Machine-learning estimates for real and hypothetical materials

ML-r²SCAN gives amorphous Sc2O3-doped SiO2 (19 mol% Sc2O3) (remark: a learned potential made the glass) a predicted bandgap with tail states of 4.3 eV. ML-HSE06 predicts that amorphous Si0.81Sc0.13Mg0.06O1.875 (remark: a learned potential made the glass) has a predicted bandgap with tail states of 5.8 eV. ML-HSE06 predicts that amorphous Si73La14Sc13 oxynitride with 37% N (remark: a learned potential made the glass) has a predicted bandgap with tail states of 4.3 eV. ML-r²SCAN gives amorphous Si0.58Ta0.27Al0.15OxNy (N/(N+O) = 0.29) (remark: a learned potential made the glass) a predicted bandgap with tail states of 2.6 eV. ML-r2SCAN+D3 predicts that amorphous Ge22S37Sb11Si12Te18 (remark: a learned potential made the glass) has a predicted bandgap without tail states of 1.5 eV. ML-HSE06 predicts that amorphous Ge36Si52Te12 (remark: a learned potential made the glass) has a predicted bandgap without tail states of 1.7 eV. ML-HSE06 predicts that amorphous As27Sb16Se50Si7 (remark: a learned potential made the glass) has a predicted bandgap without tail states of 2.1 eV. ML-r2SCAN+D3 predicts that amorphous As23S6Sb21Te50 (remark: a learned potential made the glass) has a predicted bandgap without tail states of 1.0 eV. ML-r²SCAN gives amorphous Al2O3-Y2O3-SiO2 (32.7 mol% Y2O3 and 23 mol% SiO2, balance Al2O3) (remark: a learned potential made the glass) a predicted bandgap with tail states of 4.4 eV. ML-r²SCAN gives amorphous MgO-La2O3-Ta2O5-SiO2 (20.5 mol% La2O3, 7.7 mol% Ta2O5 and 7.7 mol% SiO2, balance MgO) (remark: a learned potential made the glass) a predicted bandgap with tail states of 4.0 eV. ML-r²SCAN gives amorphous Si65Y35 oxynitride with 40% N (remark: a learned potential made the glass) a predicted bandgap with tail states of 3.5 eV. ML-HSE06 predicts that amorphous Si0.72Sc0.15Ti0.07Ta0.06OxNy (N/(N+O) = 0.36) (remark: a learned potential made the glass) has a predicted bandgap with tail states of 3.4 eV. ML-HSE06 predicts that amorphous Si0.69Sc0.17La0.14OxNy (N/(N+O) = 0.37) (remark: a learned potential made the glass) has a predicted bandgap with tail states of 4.3 eV. ML-HSE06 gives amorphous Se87Y13 oxide (remark: a learned potential made the glass) a predicted bandgap with tail states of 4.3 eV. ML-HSE06 gives amorphous S90Y10 oxide (remark: a learned potential made the glass) a predicted bandgap with tail states of 5.5 eV. ML-r2SCAN+D3 gives amorphous Ga12S44Si14Te30 (remark: a learned potential made the glass) a predicted bandgap without tail states of 1.3 eV.